Estimated by a model fitted to DFT

According to surrogate DFT-HSE06, a Sn–H defect pair (Sn$_{\mathrm{Si}}$–H$_{\mathrm{i}}$) in 3C-silicon carbide (space group No. 216) has a binding energy (positive if they attract) (between neutral defects) of 0.17 eV.